Properties predicted by machine learning for known or invented materials.

Task: estimate the ML-r2SCAN+rVV10 result for non-crystalline Al0.38B0.38Zr0.17Ti0.07O1.62 (remark: a learned potential made the glass).
Answer: per-atom formation energy -3.04 eV/atom

Task: estimate the ML-r2SCAN+rVV10 result for non-crystalline Si0.71P0.15B0.14O2.005 (remark: a learned potential made the glass).
Answer: per-atom formation energy -2.80 eV/atom

Q: What does ML-r2SCAN+rVV10 give for amorphous Zr90Ge10 oxide (remark: a learned potential made the glass)?
A: The per-atom formation energy is -3.48 eV/atom.

Q: What does ML-r2SCAN+rVV10 give for amorphous Si22Ge13Ta65 (remark: a learned potential made the glass)?
A: The per-atom formation energy is -0.22 eV/atom.

Q: What does ML-r2SCAN+rVV10 give for amorphous Ti75Ga25 oxide (remark: a learned potential made the glass)?
A: The per-atom formation energy is -3.02 eV/atom.

Task: estimate the ML-r2SCAN+rVV10 result for amorphous Al81Zr19 oxide (remark: a learned potential made the glass).
Answer: per-atom formation energy -3.31 eV/atom

Task: estimate the ML-r2SCAN+rVV10 result for non-crystalline Ge0.1Si0.15Se0.75 (remark: a learned potential made the glass).
Answer: per-atom formation energy -0.23 eV/atom

Task: estimate the ML-r2SCAN+rVV10 result for amorphous As32Sb32Te36 (remark: a learned potential made the glass).
Answer: per-atom formation energy 0.08 eV/atom

Q: What does ML-r2SCAN+rVV10 give for melt-quenched amorphous 41.8Al2O3–42.6CaO–15.6ZrO2 (mol%) (remark: a learned potential made the glass)?
A: The per-atom formation energy is -3.32 eV/atom.

Q: What does ML-r2SCAN+rVV10 give for amorphous Ta61N21Ba18 oxide (remark: a learned potential made the glass)?
A: The per-atom formation energy is -2.92 eV/atom.

Q: What does ML-r2SCAN+rVV10 give for non-crystalline Ge0.56As0.24Se0.2 (remark: a learned potential made the glass)?
A: The per-atom formation energy is 0.05 eV/atom.

Task: estimate the ML-r2SCAN+rVV10 result for non-crystalline Si0.62Sc0.38O1.81 (remark: a learned potential made the glass).
Answer: per-atom formation energy -3.24 eV/atom